Machine-learning estimates, not calculations

1. rutile SnO2 (P42/mnm), C at a site normally held by O paired with the Ge-on-Sn substitution at nearest-neighbour distance: ML-predicted HSE06 fixed-charge binding energy (q = +2) 1.14 eV
2. zinc-blende GaAs, complex of interstitial O and one Si atom in place of a host As atom at nearest-neighbour separation: surrogate HSE06 fixed-charge binding energy for Si_As(-1) + O_i(0) → Si_As–O_i(-1) 0.37 eV
3. rutile TiO2, interstitial Be next to interstitial Mn: ML-estimated HSE06 binding energy at E_F = mid-gap 0.01 eV
4. 4H-SiC, B_C substitution next to O in place of one Si atom: ML-HSE06 fixed-charge binding energy (q = -1) 1.49 eV